# Surrogate-model predictions (not simulated directly)

We ran ML-r²SCAN with HSE06 band edges on substitutional nitrogen on the tellurium site in Cu10Te4S13 (space group Cm, monoclinic) (remark: further charges may be stable) and found that its E(0/-1) - E_VBM is 0.20 eV.

We ran ML-HSE06 + SOC on In0.75Ga0.25As0.8125Sb0.1875/GaSb on GaSb(110) (remark: this method failed a lab check) and found that its conduction band discontinuity ΔE_c (positive if higher in GaSb) is 0.90 eV.

When substitutional fluorine on the oxygen site in Ba2Ti7O16 (space group R-3, rhombohedral) (in the growth that favours it most) is calculated with ML-r²SCAN with HSE06 band edges (remark: further charges may be stable), the formation energy for E_F in the middle of the band gap is -1.22 eV.

We ran ML-DFT-HSE06 on SrRhTeO6 (space group P-31c, trigonal) (remark: without LO-TO splitting) and found that its highest-frequency Γ mode without LO–TO splitting is 710 cm⁻¹.

We ran ML-r²SCAN+rVV10 on HfO2(001) [Pbca] grown on orthorhombic BaMgF4(010) (remark: this method failed a lab check) and found that its work of separation per unit area is 0.92 J/m2.

We ran ML-DFT-HSE06 on Tm(SO4)(OH) (space group P21/c, monoclinic) and found that its high-frequency relative permittivity is 2.86.

We ran ML-DFT-r2SCAN on PrTl7Cu5Ge8Pd35 (space group P-4m2) and found that its shear modulus is 41.6 GPa.

We ran ML-r²SCAN+rVV10 with HSE06 band edges on a tetragonal TiAl(110) contact to SiC(110) [F-43m] (remark: this method failed a lab check) and found that its n-type Schottky barrier height is 0.47 eV.

When the (111) surface of CaLaCrTiO6 (space group P21) is calculated with ML-r²SCAN+U, the surface formation energy is 1.46 J/m2.

We ran ML-r²SCAN+rVV10 on CaCdMnF6 (space group P42nm, tetragonal) and found that its effective hole mass is 8.7 m_e.

We ran ML-DFT-r2SCAN on amorphous Si50Sr33B17 oxide (remark: a learned potential made the glass) and found that its low-frequency dielectric constant is 7.26.

When Ti/Ta site exchange in Ti4TaTe4 (space group I4/m, tetragonal) (charge: 0) is calculated with ML-DFT-r2SCAN, the site-exchange energy for two neighboring atoms is 0.91 eV.

We ran ML-r²SCAN+rVV10 with HSE06 band edges on a tetragonal ThOSe(001)/orthorhombic Ba5Sb4(001) junction and found that its valence band discontinuity ΔE_v (positive if higher in ThOSe) is -1.61 eV.

When VCo2PO7 (space group I41md, tetragonal) is calculated with ML-DFT-HSE06, the high-frequency relative permittivity is 4.06.

When bcc Mo(110) grown on triclinic Nb2Se9(001) is calculated with ML-r²SCAN+rVV10 (remark: this method failed a lab check), the work of separation per unit area is 3.09 J/m2.

We ran ML-DFT-r2SCAN on NaNb2AgC4S8 (space group P1) and found that its estimated band gap is 0.97 eV.